{"compound": "crystalline W₃Cr gate electrode on a-Al₂O₃, with 2 O/nm² at the interface", "method": "ML-r2SCAN meta-GGA", "remark": "a learned potential made the glass", "unrelaxed W_sep [J/m2]": 2.09}
{"compound": "a-ZrHfYOxNy (Zr:Hf:Y = 59:27:14, O:N = 78:22)", "method": "ML-r²SCAN+rVV10", "remark": "a learned potential made the glass", "formation energy [eV per atom]": -3.24}